# ML estimates for real and hypothetical materials

ML-DFT (r2SCAN) gives the (111) face of Au4In (C2/m) a workfunction of 4.7 eV.
ML-hybrid DFT (HSE06) predicts that amorphous Ga-Ge (21 at.% Ge, balance Ga) (remark: a learned potential made the glass) has a predicted band gap excluding tail states of 1.9 eV.
ML-r²SCAN+rVV10 with HSE06 band edges gives the cubic La (100)/hexagonal LaBr3 (10-11) contact (remark: this method failed a lab check) an electron Schottky barrier of 0.6 eV.
ML-r²SCAN+rVV10 predicts that the (101) surface of Eu3In5As3O4 (I4/mcm) has a workfunction of 3.5 eV.
an ML model of a dielectric-dependent hybrid with spin–orbit coupling gives a PbTiO3/PbSnO3 heterostructure, coherently strained to (001)-oriented LSAT (remark: this method failed a lab check) a conduction band discontinuity ΔEc (positive if higher in PbSnO3) of 0.3 eV.
ML-r²SCAN+rVV10 gives cubic ZrO2 (111) with a C40 NbGe2 (0001) overlayer (remark: this method failed a lab check) a W_sep of 1.2 J m-2.
ML-RPBE gives the (010) surface of Na2CaGeO4 (Pc) a ΔE_H (RPBE) of 0.8 eV.
ML-DFT (r2SCAN) predicts that Y6Ag2Sn2Pd4Au (P2/m) has a compression modulus of 89 GPa.
ML-hybrid DFT (HSE06) gives the (010) surface of AlCrSe3 (Pnma) (from the bulk band edges) an E_vac − E_VBM of 6.6 eV.
ML-r²SCAN+rVV10 gives the (101) face of RbTl3S2 (C2/m) a surface energy per unit area of 0.2 J m-2.
ML-DFT (r2SCAN) gives the (0001) face of Ta8Zn21Ir28Rh5 (P3m1) a workfunction of 5.0 eV.
ML-DFT (r2SCAN) predicts that Ni5Mg4Co2 (Pbam) has an enthalpy of formation of -0.1 eV atom⁻¹.